Calculated results with some random noise added

At the approximate HSE06 level, a complex of a nitrogen atom occupying an oxygen site and a Zn_i interstitial in wurtzite ZnO (space group P63mc) shows a neutral-state association energy of 2.64 eV.